Machine-learning estimates, not calculations

wurtzite AlN, nearest-neighbour configuration of Na substituting for Al and the In-on-Al substitution by surrogate HSE06 → binding energy (positive if they attract) (In_Al(0) + Na_Al(+1) → In_Al–Na_Al(+1)) 0.01 eV
4H-SiC (P63mc), extra Co atom between lattice sites directly beside an extra Li atom between lattice sites by estimated HSE06 → fixed-charge binding energy for Co_i(+1) + Li_i(+1) → Co_i–Li_i(+2) -0.08 eV
wurtzite GaN (P63mc), 1NN complex of a single N interstitial with the Sr-on-Ga substitution by estimated HSE06 → energy released by the reaction Sr_Ga(0) + N_i(+1) → Sr_Ga–N_i(+1) 1.2 eV
ZnTe (F-43m), diffusing La interstitials carrying total charge +3, zinc-blende by surrogate r2SCAN → diffusion barrier 1.29 eV
HfSiO4 (I41/amd), Ge at a site normally held by Si as a nearest neighbour of Si occupying one Hf site by ML-HSE06 → complex binding energy with E_F at the conduction band's bottom -0.32 eV
α-quartz SiO2, H_i^-1 by estimated r2SCAN → migration barrier 0.85 eV
monoclinic HfO2, Li on Hf's site next to Lu on Hf's site by ML-estimated HSE06 (remark: shallow levels aren't counted) → +1/0 thermodynamic level below the CBM 5.18 eV
monoclinic ZrO2 (P21/c), nearest-neighbour configuration of Ga on the Zr sublattice and W occupying one Zr site by surrogate HSE06 (remark: shallow levels aren't counted) → -2/-3 level relative to the VBM 5.18 eV
hexagonal La2O3, N interstitial beside Si in place of one O atom by ML-predicted HSE06 (remark: shallow levels aren't counted) → +7/+5 level below the conduction band minimum 3.9 eV
cubic diamond (C), P on C's site next to interstitial Co by estimated HSE06 (remark: shallow levels aren't counted) → transition level below conduction band (0/-1) 0.19 eV
bulk 2H-MoS2, complex of substitutional Cl on the S sublattice and Sn at a Mo site by estimated HSE06 (remark: shallow levels aren't counted) → (0/-1) level measured from the valence band maximum 0.16 eV
α-Al2O3 (R-3c), nearest-neighbor pair of substitutional Sn on the Al sublattice and a F_O substitution by ML-estimated HSE06 (remark: shallow levels aren't counted) → transition level below conduction band (+2/0) 3.27 eV